boron in aluminum at 900 K; ML-r2SCAN; Gibbs free energy of grain boundary segregation: -0.75 eV
CdSnF6 (P42/n); ML-r²SCAN+rVV10; predicted Eg: 4.79 eV
Cr (Im-3m), dilute La solute; ML-r2SCAN; heat of solution with respect to the pure elemental solute: 4.81 eV
(112)-oriented Cu6Sc5 surface (C2/c); ML-r2SCAN; γ_surf: 1.45 J/m²
ZnGa2SnP4 (I-42m), missing P atom (VP); ML-r²SCAN with HSE06 band edges (remark: further charges may be stable); (0/−) charge transition level above the VBM: 1.14 eV
Sb (R-3m), dilute solid solution of hafnium; ML-r²SCAN+rVV10; heat of solution with respect to the pure elemental solute: 0.71 eV
KZnScTe3 (C2/m); ML-r²SCAN+rVV10; CBM effective mass: 0.72 m₀
Na(110) on top of W5Si3(101); ML-r²SCAN+rVV10 (remark: this method failed a lab check); work of separation: 1.49 J/m²